| Formula | Symmetry | Theory | Result |
|---|---|---|---|
| Ga4S3 | Pnnm, no. 58 | ML-r2SCAN+rVV10 | r2SCAN-BTE orientationally averaged lattice thermal conductivity at room temperature in the isotopically pure limit 1.4 W m⁻¹ K⁻¹ |
| C2H2LiClN2S2 | P212121, no. 19 | ML-r2SCAN+rVV10 | effective mass of holes 7 m_e |